# Values estimated by a neural network (not calculations)

compound; symmetry; case; functional; ΔE_f [eV]
CrPdAgO4; P4122, No. 91; neutral vacancy on the O sublattice (VO), O-rich regime; ML-r²SCAN+U; 2.30